# Estimates from a network trained on simulations for possibly hypothetical materials (not first-principles results)

Calculations on CaPbSe$_2$ (#227) with ML-r²SCAN+rVV10 yield a predicted electronic band gap of 2.1 eV.
With ML-r2SCAN meta-GGA, we obtain for BaSr$_5$Ca$_2$ (#55) a predicted electronic band gap of 0.0 eV.
With ML-r2SCAN meta-GGA, we obtain for ScZrSi$_2$ (#38) a predicted electronic band gap of 0.0 eV.
With ML-r2SCAN meta-GGA, we obtain for Ni3(SmSe3)2 (#58) (remark: 4f levels left out) a predicted electronic band gap of 0.3 eV.
Calculations on La$_3$GeTe$_2$ (#164) with ML-r2SCAN meta-GGA yield a predicted electronic band gap of 0.0 eV.
With ML-r²SCAN+rVV10, we obtain for C$_{10}$H$_{12}$S$_8$ (#2) a predicted electronic band gap of 2.0 eV.
With ML-r²SCAN+rVV10, we obtain for Hf2GaTe (Cmcm) a predicted electronic band gap of 0.0 eV.
Calculations on Ba3Sr10Mg6Bi7Sb7 (P21) with ML-r²SCAN+rVV10 yield a predicted electronic band gap of 0.5 eV.
Calculations on Mg6Sn5Bi (Immm) with ML-r2SCAN meta-GGA yield a predicted electronic band gap of 0.0 eV.
Calculations on Y$_4$ZnCu$_3$Bi$_8$Au$_4$ (#11) with ML-r²SCAN+rVV10 yield a predicted electronic band gap of 0.0 eV.
With ML-r2SCAN meta-GGA, we obtain for ZnCo$_4$Si$_6$ (#121) a predicted electronic band gap of 0.0 eV.
Calculations on Ca$_8$Al$_2$Cu$_4$Pd$_3$ (#140) with ML-r2SCAN meta-GGA yield a predicted electronic band gap of 0.0 eV.